La4Zr3O12 (P1, triclinic), Cr-on-Zr substitution (Cr_Zr)
functional: ML-DFT-HSE06
remark: further charges may be stable
transition level ε(0/-) measured from the VBM: 2.22 eV

Ba3P4O13 (P-1, triclinic), O on the P site (O_P)
functional: ML-r2SCAN+rVV10 with HSE06 band edges
remark: further charges may be stable
transition level ε(0/-) measured from the VBM: 2.76 eV

CsYCdSe3 (Cmcm, orthorhombic), As-on-Se substitution (As_Se)
functional: ML-r2SCAN with HSE06 band edges
remark: further charges may be stable
transition level ε(0/-) measured from the VBM: 0.93 eV

Ba4Sr4SnGeO12 (P3m1, trigonal), O vacancy (V_O)
functional: ML-DFT-HSE06
remark: further charges may be stable
transition level ε(0/-) measured from the VBM: 4.06 eV

SrCaSi (Pnma), Cr on Ca's site
functional: ML-r2SCAN with HSE06 band edges
remark: further charges may be stable
transition level ε(0/-) measured from the VBM: 0.51 eV

ZnP2S6 (C2/c, monoclinic), Li-on-Zn substitution (Li_Zn)
functional: ML-DFT-HSE06
remark: further charges may be stable
transition level ε(0/-) measured from the VBM: 0.44 eV

CdP2 (Pna21), C on P's site
functional: ML-DFT-HSE06
remark: further charges may be stable
transition level ε(0/-) measured from the VBM: 0.54 eV

AgMg2InTe4 (I-42m, tetragonal), Li-on-Mg substitution (Li_Mg)
functional: ML-r2SCAN+rVV10 with HSE06 band edges
remark: further charges may be stable
transition level ε(0/-) measured from the VBM: 0.21 eV